Surrogate-model predictions

cubic LiAlGe(110)/orthorhombic InOF(101) interface by surrogate r2SCAN+rVV10 → separation work 2.03 J/m^2
orthorhombic SnS(100)/rhombohedral NaTmS2(0001) interface by surrogate r2SCAN+rVV10 → separation work 0.34 J/m^2
Ce(111) on TiO2-terminated cubic perovskite-type SrTiO3(001) by surrogate r2SCAN+rVV10 (remark: this method failed a lab check: a work of adhesion's change between two substrates) → ideal work of separation (W_sep) 2.39 J/m^2
Fm-3m PbS(100) on F-43m TiNiSn(100) by surrogate r2SCAN+rVV10 → separation work 1.86 J/m^2
cubic MgPd(110)/tetragonal WSi2(110) interface by surrogate r2SCAN+rVV10 → separation work 2.9 J/m^2
cubic GeTe(110)/tetragonal CuInSe2(103) interface by surrogate r2SCAN+rVV10 → separation work 0.55 J/m^2
hexagonal CoSn(10-10)/hexagonal PdTe(0001) interface by surrogate r2SCAN+rVV10 → separation work 2.76 J/m^2
Pm-3m NiAl(110) on P-6m2 LiPd(0001) by surrogate r2SCAN+rVV10 → separation work 3.01 J/m^2
hexagonal VB2(10-11)/hexagonal TaSi2(0001) interface by surrogate r2SCAN+rVV10 → separation work 3.67 J/m^2
P63/mmc Zr(10-11) on R-3m Bi2Te3(0001) by surrogate r2SCAN+rVV10 (remark: this method failed a lab check: work of separation) → separation work 2.38 J/m^2
cubic TbZn(110)/cubic Cu(110) interface by surrogate r2SCAN+rVV10 → separation work 2.92 J/m^2
NiAl(110) on ruthenium diboride-type RuB2(210) by surrogate r2SCAN+rVV10 (remark: this method has passed no lab check, and failed one on pairs that react) → ideal work of separation (W_sep) 3.22 J/m^2
cubic La(110)/cubic Li(110) interface by surrogate r2SCAN+rVV10 → separation work 1.15 J/m^2
rhombohedral Sr3P2O8(0001)/monoclinic In2Si2O7(010) interface by surrogate r2SCAN+rVV10 → separation work 1.32 J/m^2
tetragonal Ba2ZrO4(001)/orthorhombic SrZrO3(010) interface by surrogate r2SCAN+rVV10 → separation work 2.58 J/m^2
cubic TmIn3(100)/cubic MgPd(110) interface by surrogate r2SCAN+rVV10 → separation work 2.12 J/m^2
tetragonal Mo5Si3(100)/hexagonal Ru(10-11) interface by surrogate r2SCAN+rVV10 → separation work 5.06 J/m^2
Fm-3m InTe(100) on Fm-3m YB12(110) by surrogate r2SCAN+rVV10 → separation work 1.44 J/m^2
orthorhombic MoO3(100)/orthorhombic Gd3NbO7(010) interface by surrogate r2SCAN+rVV10 → separation work 1.4 J/m^2
tetragonal NbP(001)/monoclinic BiVO4(010) interface by surrogate r2SCAN+rVV10 (remark: this method failed a lab check: work of separation) → separation work 2.76 J/m^2
cubic Pt(100)/orthorhombic CaAg(001) interface by surrogate r2SCAN+rVV10 → separation work 3.72 J/m^2
trigonal Ti2O(10-10)/cubic CdO(100) interface by surrogate r2SCAN+rVV10 (remark: this method failed a lab check: work of separation) → separation work 4.22 J/m^2
orthorhombic Cu3Al(021)/rhombohedral Pt3Te4(0001) interface by surrogate r2SCAN+rVV10 → separation work 1.14 J/m^2
P6/mmm MgB2(10-11) on P6/mmm TiB2(10-12) by surrogate r2SCAN+rVV10 → separation work 3.03 J/m^2
hexagonal RhTe(10-11)/orthorhombic NiSi(001) interface by surrogate r2SCAN+rVV10 → separation work 2.73 J/m^2
orthorhombic Ir3Si4(100)/orthorhombic GeS(100) interface by surrogate r2SCAN+rVV10 (remark: this method failed a lab check: work of separation) → separation work 1.47 J/m^2
orthorhombic Cu3Al(021)/hexagonal Ti2AlC(0001) interface by surrogate r2SCAN+rVV10 → separation work 4.11 J/m^2
Ni(001) on MnP-type PtSi(210) by surrogate r2SCAN+rVV10 (remark: this method has passed no lab check, and failed one on pairs that react) → ideal work of separation (W_sep) 3.51 J/m^2
P6/mmm FeSn(0001) on Fm-3m Au(111) by surrogate r2SCAN+rVV10 → separation work 2.51 J/m^2
R-3m Bi4Se3(0001) on R-3m RbLaSe2(11-20) by surrogate r2SCAN+rVV10 (remark: this method failed a lab check: work of separation) → separation work 0.37 J/m^2
cubic Mo(110)/tetragonal Cu2CdSnS4(001) interface by surrogate r2SCAN+rVV10 (remark: this method failed a lab check: work of separation) → separation work 2.6 J/m^2
tetragonal Pt2Si(112)/orthorhombic NiGe(001) interface by surrogate r2SCAN+rVV10 → separation work 2.79 J/m^2